1. YbTi2Al20 (Fd-3m): ML-r2SCAN meta-GGA bulk modulus 95 GPa
2. non-crystalline Y$_{0.78}$Si$_{0.22}$O$_{1.61}$: ML-r2SCAN+rVV10 (remark: a learned potential made the glass) Young's modulus 106 GPa
3. DyYHfCuO$_{6}$ (C2/m): ML-r2SCAN meta-GGA bulk modulus 160 GPa
4. Bi$_{2}$Ge$_{2}$O$_{7}$ (C2/m): ML-HSE06 with spin-orbit coupling where it matters, over all directions electron effective mass 0.51 m_e
5. 1L-α-In$_{2}$Se$_{3}$ (tetrahedral In down) supported on Ru (10-10): ML-r2SCAN+rVV10 unrelaxed work of separation 4.29 J/m²
6. NbZn3 on Ge(110): ML-r2SCAN with HSE06 band edges (remark: this method failed a lab check) electron barrier 0.51 eV
7. non-crystalline Hf$_{0.84}$Si$_{0.09}$Ti$_{0.07}$O$_{2}$: ML-r2SCAN+rVV10 (remark: a learned potential made the glass) formation energy -3.63 eV/atom
8. tetragonal CoPt (001)/cubic InP (110) stack: ML-r2SCAN+rVV10 (remark: this method failed a lab check) work of separation 2.67 J/m²
9. zirconium bismuth oxide Zr$_{3}$BiO$_{8}$ (P2/m): ML-r2SCAN+U estimated band gap 0.40 eV
10. tetragonal Ta$_{2}$Se (001)/RuCo$_{2}$ (001) [I4/mmm] stack: ML-r2SCAN+rVV10 (remark: this method failed a lab check) work of separation 1.47 J/m²
11. HfOs on a ZnO (000-1) substrate: ML-r2SCAN with HSE06 band edges (remark: this method failed a lab check) electron barrier 0.25 eV
12. intermetallic DyIrAl (P6$_{3}$/mmc), (10-12) face: ML-r2SCAN meta-GGA work function 3.67 eV
13. Ca$_{4}$Cd$_{4}$TeSe$_{7}$ (F-43m): ML-r2SCAN meta-GGA electronic permittivity 5.09
14. manganese cobalt copper oxide Mn$_{3}$Co$_{3}$Cu$_{7}$O$_{22}$ (P2/m): ML-r2SCAN+U estimated band gap 0.00 eV
15. MgO (F-43m), Fe on Mg's site, in the growth that favours it most: ML-r2SCAN with HSE06 band edges (remark: further charges may be stable) formation energy with Fermi level in mid gap 0.00 eV
16. zirconium nickel arsenide ZrNiAs$_{2}$ (P4/nmm): ML-r2SCAN meta-GGA plasma frequency 4.08 eV
17. LuYO2(O2) (Cm): ML-r2SCAN+rVV10 electron effective mass 1.72 m_e
18. samarium rhodium germanide SmRh$_{2}$Ge$_{2}$ (I4/mmm), (112) face: ML-RPBE adsorption energy of C by RPBE 2.92 eV
19. amorphous SiO$_{2}$/HfO$_{2}$ stack with an oxide layer whose cations are 75% cesium and 25% samarium: ML-r2SCAN meta-GGA (remark: a learned potential made the glass; this method failed a lab check; the HfO2 is largely crystalline) threshold shift -1.802 V
20. cubic RbCl (100)/tetragonal AgLaOS (001) stack: ML-r2SCAN+rVV10 (remark: this method failed a lab check) work of separation 0.63 J/m²
21. orthorhombic BaAu$_{2}$P$_{4}$ (001) covered by cubic SrTe (100): ML-r2SCAN+rVV10 with HSE06 band edges valence offset (film less substrate) -0.40 eV
22. AgMg2(PO4)2 (P-1): ML-r2SCAN+D4 formation energy -2.38 eV/atom
23. intermetallic GdMgIn (P-62m), (21-31) face: ML-r2SCAN meta-GGA surface energy 1.12 J/m2
24. non-crystalline Al$_{0.56}$In$_{0.31}$Se$_{0.13}$: ML-r2SCAN+rVV10 (remark: a learned potential made the glass) formation energy -0.08 eV/atom
25. Ge$_{3}$Ir$_{2}$S$_{3}$ (R-3), Ta replacing S, under the most favorable growth conditions for the defect: ML-r2SCAN with HSE06 band edges (remark: further charges may be stable) formation energy with Fermi level in mid gap 3.45 eV
26. non-crystalline SiScO$_{x}$N$_{y}$ (Si:Sc = 64:36, O:N = 80:20): an ML model of a learned potential density 2.91 g/cm³
27. calcium cobalt rhodium arsenide CaCo$_{3}$Rh$_{3}$As$_{4}$ (Pmmn), (110) face: ML-r2SCAN meta-GGA surface energy 1.29 J/m2
28. 1L-MoTe$_{2}$ covered by a-La$_{2}$Sn$_{2}$O$_{7}$: ML-r2SCAN with hybrid band edges (remark: a learned potential made the glass; this method failed a lab check) electron barrier 0.90 eV
29. radium calcium oxide Ra$_{3}$CaO$_{4}$ (C2/m): ML-r2SCAN meta-GGA electronic permittivity 4.07
30. intermetallic Ag$_{4}$ZnGa (Pnma), neutral Zn-site vacancy, Zn-rich regime: ML-r2SCAN meta-GGA formation energy 0.55 eV
31. junction between KSb$_{0.5}$Nb$_{0.5}$O$_{3}$ and PbTi$_{0.25}$Hf$_{0.75}$O$_{3}$ on a (001) PbZrO$_{3}$ substrate: an ML model of a dielectric-dependent hybrid + SOC (remark: this method failed a lab check) electron barrier from the first layer into the second 0.35 eV
32. junction between AlP and MgSe on a (001) In$_{0.25}$Al$_{0.75}$As substrate: ML-HSE06 + SOC (remark: this method failed a lab check) electron barrier from the first layer into the second 0.63 eV